Neural-network predictions

Formula	Symmetry	System	Functional	Remark	Result
tetragonal AgAlSi2As4	No. 82	interstitial hydrogen atom	an ML model of the study of a defect (r2SCAN, against HSE06's band edges)	further charges may be stable	defect's formation energy in mid-gap, under the growth that favours it 1.67 eV
tetragonal AcInSeS	No. 119	diffusion of interstitial indium, ion charge: 1, path: the easiest	ML-HSE06 on a learned potential's paths	-	migration barrier 0.28 eV